Predictions of a model fitted to DFT (not calculations)

With ML-r2SCAN+rVV10, we obtain for melt-quenched amorphous SiO2-ZrO2-B2O3 (25 mol% ZrO2 and 4.2 mol% B2O3, balance SiO2) (remark: a learned potential made the glass) a mass density ρ_m of 2.85 g/cc.